These calculated values have been blurred a little, so none is exact

rhombohedral lanthanum aluminium oxide (space group R-3c), vacancy–Hf defect pair (V_O–Hf_Al) by approximate HSE06 => (0/-1) thermodynamic transition level below the conduction band edge -0.34 eV
hexagonal gallium mononitride, vacancy–Sn defect pair (V_Ga–Sn_Ga) by approximate HSE06 => (+1/0) thermodynamic transition level above the valence band edge 0.59 eV
red copper oxide (space group Pn-3m), Na–Mg defect pair (Na_Cu–Mg_Cu) by approximate HSE06 (remark: the host may rearrange around Mg_Cu–Na_Cu(0)) => pairing energy (positive = bound) for neutral pair from neutral constituents 0.05 eV
4H-carborundum, vacancy–Al defect pair (V_C–Al_Si) by approximate HSE06 => (-1/-2) thermodynamic transition level above the valence band edge 2.65 eV
fluorite-type calcium difluoride, Pt hopping between interstitial positions, +2 charge state by approximate r2SCAN => energy barrier for three-dimensional migration 1.99 eV
periclase (magnesium monoxide), H–Na defect pair (H_i–Na_Mg) by approximate HSE06 => pairing energy (positive = bound) for Na_Mg^{-1} + H_i^{+1} → (Na_Mg-H_i)^{0} 0.82 eV
wurtzite aluminium nitride, S–C defect pair (S_N–C_N) by approximate HSE06 (remark: at or just beyond a band edge in HSE06) => (0/-1) thermodynamic transition level above the valence band edge 5.52 eV
carbon (space group Fd-3m), H–As defect pair (H_i–As_C) by approximate HSE06 => pairing energy (positive = bound) for E_F at the CBM 0.79 eV
zinc-blende GaAs (space group F-43m), B on Ga's site next to Cu on Ga's site by approximate HSE06 => pairing energy (positive = bound) for neutral pair from neutral constituents 0.15 eV
wurtzite zinc monoxide (space group P63mc), N–Li defect pair (N_O–Li_Zn) by approximate HSE06 (remark: the host may rearrange around Li_Zn–N_O(+2)) => (+2/-1) thermodynamic transition level above the valence band edge 1.34 eV
2H-WSe2 (space group P63/mmc), Cl on Se's site next to Ta on W's site by approximate HSE06 => pairing energy (positive = bound) for Cl_Se^{+1} + Ta_W^{-1} → (Cl_Se-Ta_W)^{0} 0.47 eV
monoclinic hafnium(IV) oxide, H–Ca defect pair (H_i–Ca_Hf) by approximate HSE06 => pairing energy (positive = bound) for Ca_Hf^{-2} + H_i^{-1} → (Ca_Hf-H_i)^{-3} -0.31 eV
rutile titanium(IV) oxide (space group P42/mnm), vacancy–F defect pair (V_O–F_O) by approximate HSE06 (remark: sensitive to the host's soft mode; F_O–v_O(+3) may not be converged) => (+3/+1) thermodynamic transition level above the valence band edge 3.21 eV
θ-aluminum(III) oxide, vacancy-assisted diffusion of substitutional N on O sites, +1 charge state by approximate r2SCAN => E_m along [0 1 0] 2.9 eV
cubic yttrium sesquioxide, O–O defect pair (O_i–O_i) by approximate HSE06 => (+2/+1) thermodynamic transition level above the valence band edge -0.09 eV
hafnium zirconate (space group Pc), Ta–Ga defect pair (Ta_Hf–Ga_Hf), an ordered alloy by approximate HSE06 => (+1/0) thermodynamic transition level above the valence band edge 0.86 eV
tungstenite (tungsten(IV) sulfide) (space group P63/mmc), C–C defect pair (C_S–C_S) by approximate HSE06 => (0/-1) thermodynamic transition level above the valence band edge 0.26 eV
monoclinic ZrO2 (space group P21/c), Ti on Zr's site next to interstitial F by approximate HSE06 (remark: the host may rearrange around Ti_Zr–F_i(0); Ti_Zr–F_i can rearrange into a lower defect) => (0/-1) thermodynamic transition level above the valence band edge 1.31 eV
h-BN (space group P63/mmc), Be on B's site next to a vacancy of B by approximate HSE06 (remark: Be_B–v_B(0) can rearrange into a lower defect; Be_B–v_B(0) has rearranged away from the named sites; Be_B–v_B can rearrange into a lower defect; v_B can rearrange into a lower defect) => pairing energy (positive = bound) for neutral pair from neutral constituents 2.07 eV
indium gallium zinc oxide (space group P2/m), vacancy–Zn defect pair (V_Ga–Zn_Ga), an ordered alloy by approximate HSE06 (remark: Zn_Ga–v_Ga(+1) can rearrange into a lower defect; the host may rearrange around Zn_Ga–v_Ga(+1); the host may rearrange around Zn_Ga–v_Ga(0)) => (+1/0) thermodynamic transition level above the valence band edge 0.18 eV
zinc-blende gallium monophosphide, vacancy–S defect pair (V_P–S_P) by approximate HSE06 (remark: the host may rearrange around S_P–v_P(0); S_P–v_P can rearrange into a lower defect; v_P can rearrange into a lower defect) => pairing energy (positive = bound) for S_P^{+1} + V_P^{-1} → (S_P-V_P)^{0} 0.41 eV
quartz (silicon(IV) oxide) (space group P3221), vacancy–Sn defect pair (V_O–Sn_Si) by approximate HSE06 (remark: Sn_Si–v_O(+2) may not be converged) => pairing energy (positive = bound) for Sn_Si^{0} + V_O^{+2} → (Sn_Si-V_O)^{+2} 1.52 eV
zircon-type hafnium(IV) silicate, Si–N defect pair (Si_Hf–N_O) by approximate HSE06 => pairing energy (positive = bound) for neutral pair from neutral constituents 1.16 eV
bixbyite diindium trioxide, O–Sn defect pair (O_i–Sn_In) by approximate HSE06 => pairing energy (positive = bound) for E_F at the CBM 0.98 eV